K<sub>0.5</sub>Na<sub>0.5</sub>Ta<sub>0.5</sub>Nb<sub>0.5</sub>O<sub>3</sub>/Ag<sub>0.5</sub>K<sub>0.5</sub>TaO<sub>3</sub>, (001) orientation, at the in-plane lattice constant of Ba<sub>0.5</sub>Sr<sub>0.5</sub>TiO<sub>3</sub> by an ML model of a dielectric-dependent hybrid + spin-orbit coupling (remark: this method failed a lab check) => electron barrier from the first layer into the second 0.4 eV
NaNb<sub>0.75</sub>Ta<sub>0.25</sub>O<sub>3</sub>/K<sub>0.5</sub>Na<sub>0.5</sub>Ta<sub>0.5</sub>Sb<sub>0.5</sub>O<sub>3</sub>, (001) orientation, at the in-plane lattice constant of Ba<sub>0.5</sub>Pb<sub>0.5</sub>TiO<sub>3</sub> by an ML model of a dielectric-dependent hybrid + spin-orbit coupling (remark: this method failed a lab check) => electron barrier from the first layer into the second 1.3 eV
β-Ga<sub>0.5</sub>Al<sub>1.5</sub>O<sub>3</sub>/β-Ga<sub>1.75</sub>In<sub>0.25</sub>O<sub>3</sub>, (001) orientation, at the in-plane lattice constant of β-AlGaO<sub>3</sub> by an ML model of a dielectric-dependent hybrid + spin-orbit coupling (remark: this method failed a lab check) => electron barrier from the first layer into the second -1.6 eV
K0.5Ag0.5Ta0.75Nb0.25O3/PbTiO3 on LaGaO3(001) by an ML model of a dielectric-dependent hybrid + spin-orbit coupling (remark: this method failed a lab check) => electron barrier from the first layer into the second 0.0 eV
β-Ga<sub>1.75</sub>In<sub>0.25</sub>O<sub>3</sub>/β-AlGaO<sub>3</sub>, (001) orientation, at the in-plane lattice constant of β-Al<sub>0.25</sub>Ga<sub>1.75</sub>O<sub>3</sub> by an ML model of a dielectric-dependent hybrid + spin-orbit coupling (remark: this method failed a lab check) => electron barrier from the first layer into the second 1.1 eV
LaIn<sub>0.25</sub>Sc<sub>0.75</sub>O<sub>3</sub>/calcium stannate, (001) orientation, at the in-plane lattice constant of SrTiO<sub>3</sub> by an ML model of a dielectric-dependent hybrid + spin-orbit coupling (remark: this method failed a lab check) => electron barrier from the first layer into the second -2.2 eV
β-AlGa<sub>0.5</sub>In<sub>0.5</sub>O<sub>3</sub>/β-Al<sub>1.25</sub>In<sub>0.25</sub>Ga<sub>0.5</sub>O<sub>3</sub>, (−201) orientation, at the in-plane lattice constant of β-In<sub>0.25</sub>Ga<sub>1.75</sub>O<sub>3</sub> by an ML model of a dielectric-dependent hybrid + spin-orbit coupling (remark: this method failed a lab check) => electron barrier from the first layer into the second 0.4 eV
β-Ga<sub>0.5</sub>Al<sub>1.5</sub>O<sub>3</sub>/β-Ga<sub>1.75</sub>In<sub>0.25</sub>O<sub>3</sub>, (010) orientation, at the in-plane lattice constant of β-Al<sub>0.75</sub>Ga<sub>1.25</sub>O<sub>3</sub> by an ML model of a dielectric-dependent hybrid + spin-orbit coupling (remark: this method failed a lab check) => electron barrier from the first layer into the second -1.8 eV
LaGa0.25Sc0.75O3/La0.5Y0.5Al0.25Sc0.75O3 on NdGaO3(001) by an ML model of a dielectric-dependent hybrid + spin-orbit coupling (remark: this method failed a lab check) => electron barrier from the first layer into the second 0.0 eV
β-Al<sub>1.25</sub>In<sub>0.5</sub>Ga<sub>0.25</sub>O<sub>3</sub>/β-Al<sub>0.75</sub>In<sub>0.5</sub>Ga<sub>0.75</sub>O<sub>3</sub>, (−201) orientation, at the in-plane lattice constant of β-Al<sub>0.75</sub>Ga<sub>1.25</sub>O<sub>3</sub> by an ML model of a dielectric-dependent hybrid + spin-orbit coupling (remark: this method failed a lab check) => electron barrier from the first layer into the second -0.4 eV
Ba<sub>0.5</sub>Ca<sub>0.5</sub>Hf<sub>0.25</sub>Sn<sub>0.75</sub>O<sub>3</sub>/strontium hafnate, (001) orientation, at the in-plane lattice constant of SrSnO<sub>3</sub> by an ML model of a dielectric-dependent hybrid + spin-orbit coupling (remark: this method failed a lab check) => electron barrier from the first layer into the second 1.5 eV
Bi<sub>0.5</sub>Y<sub>0.5</sub>InO<sub>3</sub>/calcium hafnate, (001) orientation, at the in-plane lattice constant of GdScO<sub>3</sub> by an ML model of a dielectric-dependent hybrid + spin-orbit coupling (remark: this method failed a lab check) => electron barrier from the first layer into the second 1.3 eV
LaInO3/Ca0.5Pb0.5ZrO3 on SrZr0.5Hf0.5O3(001) by an ML model of a dielectric-dependent hybrid + spin-orbit coupling (remark: this method failed a lab check) => electron barrier from the first layer into the second 0.3 eV
lanthanum gallate/Ba<sub>0.5</sub>Pb<sub>0.5</sub>Sn<sub>0.25</sub>Ti<sub>0.75</sub>O<sub>3</sub>, (001) orientation, at the in-plane lattice constant of NaNbO<sub>3</sub> by an ML model of a dielectric-dependent hybrid + spin-orbit coupling (remark: this method failed a lab check) => electron barrier from the first layer into the second -2.2 eV
YSc<sub>0.5</sub>Al<sub>0.5</sub>O<sub>3</sub>/Ag<sub>0.5</sub>Na<sub>0.5</sub>SbO<sub>3</sub>, (001) orientation, at the in-plane lattice constant of Na<sub>0.5</sub>Ag<sub>0.5</sub>SbO<sub>3</sub> by an ML model of a dielectric-dependent hybrid + spin-orbit coupling (remark: this method failed a lab check) => electron barrier from the first layer into the second -4.0 eV
β-Ga<sub>2</sub>O<sub>3</sub>/β-Ga<sub>1.5</sub>In<sub>0.5</sub>O<sub>3</sub>, (010) orientation, at the in-plane lattice constant of β-Al<sub>0.5</sub>Ga<sub>1.5</sub>O<sub>3</sub> by an ML model of a dielectric-dependent hybrid + spin-orbit coupling (remark: this method failed a lab check) => electron barrier from the first layer into the second -0.6 eV
potassium niobate/PbTi<sub>0.5</sub>Hf<sub>0.5</sub>O<sub>3</sub>, (001) orientation, at the in-plane lattice constant of KNbO<sub>3</sub> by an ML model of a dielectric-dependent hybrid + spin-orbit coupling (remark: this method failed a lab check) => electron barrier from the first layer into the second 1.1 eV
PbTi<sub>0.75</sub>Zr<sub>0.25</sub>O<sub>3</sub>/Ba<sub>0.5</sub>Sr<sub>0.5</sub>Zr<sub>0.75</sub>Sn<sub>0.25</sub>O<sub>3</sub>, (001) orientation, at the in-plane lattice constant of AgNbO<sub>3</sub> by an ML model of a dielectric-dependent hybrid + spin-orbit coupling (remark: this method failed a lab check) => electron barrier from the first layer into the second 2.2 eV
sodium antimonate/K<sub>0.5</sub>Ag<sub>0.5</sub>Ta<sub>0.75</sub>Sb<sub>0.25</sub>O<sub>3</sub>, (001) orientation, at the in-plane lattice constant of PrScO<sub>3</sub> by an ML model of a dielectric-dependent hybrid + spin-orbit coupling (remark: this method failed a lab check) => electron barrier from the first layer into the second 1.5 eV
β-Al<sub>1.25</sub>In<sub>0.5</sub>Ga<sub>0.25</sub>O<sub>3</sub>/β-Ga<sub>0.75</sub>Al<sub>1.25</sub>O<sub>3</sub>, (−201) orientation, at the in-plane lattice constant of β-Ga<sub>2</sub>O<sub>3</sub> by an ML model of a dielectric-dependent hybrid + spin-orbit coupling (remark: this method failed a lab check) => electron barrier from the first layer into the second 0.4 eV
Ca₀.₅Pb₀.₅Hf₀.₅Ti₀.₅O₃/NaSbO₃ interface grown on BiAl₀.₇₅Ga₀.₂₅O₃(001) by an ML model of a dielectric-dependent hybrid + spin-orbit coupling (remark: this method failed a lab check) => electron barrier from the first layer into the second -1.5 eV
AgTaO3/SrSnO3 on NaTaO3(001) by an ML model of a dielectric-dependent hybrid + spin-orbit coupling (remark: this method failed a lab check) => electron barrier from the first layer into the second 0.3 eV
sodium niobate/Pb<sub>0.5</sub>Sr<sub>0.5</sub>HfO<sub>3</sub>, (001) orientation, at the in-plane lattice constant of AgTaO<sub>3</sub> by an ML model of a dielectric-dependent hybrid + spin-orbit coupling (remark: this method failed a lab check) => electron barrier from the first layer into the second 1.5 eV
Sr<sub>0.5</sub>Pb<sub>0.5</sub>Hf<sub>0.5</sub>Sn<sub>0.5</sub>O<sub>3</sub>/strontium zirconate, (001) orientation, at the in-plane lattice constant of GdScTe<sub>3</sub> by an ML model of a dielectric-dependent hybrid + spin-orbit coupling (remark: this method failed a lab check) => electron barrier from the first layer into the second 0.6 eV